# Output of a DFT surrogate for real and hypothetical materials

| compound | space group | functional | result |
|---|---|---|---|
| Ba2Cd5Ag4 | Pmc21 | ML-r2SCAN meta-GGA | T_Debye 158 K |
| Cd6Ta6S14O7 | #2 | ML-r2SCAN meta-GGA | band gap pressure coefficient -6 meV/GPa |